# Output of a DFT surrogate for materials that may not exist

We ran ML-HSE06 + spin-orbit coupling on the GaAsSb (31.25% Sb)/AlAs heterojunction, (110) orientation, at the in-plane lattice constant of GaAs (remark: this method failed a lab check) and found that its electron barrier from the first layer into the second is -0.03 eV.
When melt-quenched amorphous germanium hafnium oxynitride (Hf/(Ge+Hf) = 0.17, N/(N+O) = 0.52) is calculated with ML-r²SCAN+rVV10 (remark: a learned potential made the glass), the density is 5.59 g/cm³.
We ran ML-r²SCAN+rVV10 on orthorhombic ThAuFrTe$_3$ (space group Cmcm) and found that its formation energy is -1.18 eV per atom.
When monoclinic Ir$_7$Zn$_{16}$TiTa$_7$O$_{45}$ (space group P2$_1$/c) is calculated with ML-r²SCAN+U, the shear modulus is 69 GPa.
When I-42d CdSnAs$_2$(110) covered by Pm-3m LaSn$_3$(110) is calculated with ML-r²SCAN+rVV10 (remark: this method failed a lab check), the work of separation is 1.14 J/m².
We ran ML-DFT-r2SCAN on the orthorhombic Al$_3$InO$_6$(131) surface (space group C222$_1$) (from the bulk band edges) and found that its ionization potential is 7.52 eV.
We ran ML-DFT-r2SCAN on Rh8C3OSe3 (space group R-3m) and found that its plasma frequency is 3.11 eV.
We ran ML-DFT-r2SCAN on melt-quenched amorphous Al$_{0.63}$Si$_{0.2}$Y$_{0.11}$Ti$_{0.06}$O$_{1.63}$ (remark: a learned potential made the glass) and found that its estimated gap with tail states is 3.42 eV.
We ran ML-DFT-r2SCAN on ReO$_3$ deposited on GaN(10-10) and found that its interface energy is -0.06 J/m².
We ran ML-r²SCAN+rVV10 on P-4m2 Ga$_2$AsP(100) [zincblende (110)] covered by P4$_2$/mnm GeO$_2$(110) (remark: this method failed a lab check) and found that its work of separation is 0.83 J/m².
When Lu3Zr13C14 (space group Pm-3m) is calculated with ML-DFT-r2SCAN, the shear modulus is 156 GPa.
When tetragonal Fe$_2$VP$_3$O$_{12}$ (space group P-42m) is calculated with ML-DFT-HSE06, the electronic permittivity is 3.39.